Machine-learning estimates, not calculations

formula & functional & remark & work of separation W_sep [J m⁻²] \\
\hline
cubic Cs2PbCl6 (100)/X1-La2SiO5 (100) junction & ML-estimated r²SCAN+rVV10 & - & 0.39 \\
hexagonal BaAg5 (11-21)/monoclinic NbTe2 (10-1) junction & ML-estimated r²SCAN+rVV10 & - & 0.97 \\
α-Ti3AlC2 (0001)/CsCl-type NdZn (111) junction & ML-estimated r²SCAN+rVV10 & - & 3.21 \\
cubic CoSi2 (111)/monoclinic BiO2 (111) junction & ML-estimated r²SCAN+rVV10 & this method failed a lab check: work of separation & 4.02 \\
Pm-3m HoMg(110) on P63/mmc Ta3AlC2(0001) & ML-estimated r²SCAN+rVV10 & - & 3.27 \\
α-Th (100)/monoclinic Ca3V2O8 (11-2) junction & ML-estimated r²SCAN+rVV10 & this method failed a lab check: work of separation & 1.78 \\
delafossite PtCoO2 (0001)/hexagonal WC (11-20) junction & ML-estimated r²SCAN+rVV10 & - & 6.36 \\
NaTaO3 (120) with a Ru (0001) overlayer & ML-estimated r²SCAN+rVV10 & this method failed a lab check: a work of adhesion's change between two substrates & 1.16 \\
cubic BaNbO3 (110)/orthorhombic HfGeTe4 (010) junction & ML-estimated r²SCAN+rVV10 & this method failed a lab check: work of separation & 1.32 \\
Pnma ZrGe(010) on Fm-3m TbTe(100) & ML-estimated r²SCAN+rVV10 & - & 1.33 \\
Pm-3m SrTl(100) on P63mc InN(10-10) & ML-estimated r²SCAN+rVV10 & this method failed a lab check: work of separation & 1.75 \\
BaSO4 (100) with a V (110) overlayer & ML-estimated r²SCAN+rVV10 & this method failed a lab check: a work of adhesion's change between two substrates & 0.97 \\